Surrogate-model predictions

MgB₂(10-10) covered by Ni₃Se₂(01-12) by surrogate r2SCAN+rVV10 → work of separation 1.5 J/m²
Li(110) covered by CoSi(110) by surrogate r2SCAN+rVV10 → work of separation 2.3 J/m²
BaCu₂Se₂(001) covered by Re(0001) by surrogate r2SCAN+rVV10 (remark: this method failed a lab check: work of separation) → work of separation 2.6 J/m²
TiAl₃(101) covered by YIr₂(110) by surrogate r2SCAN+rVV10 → work of separation 4.3 J/m²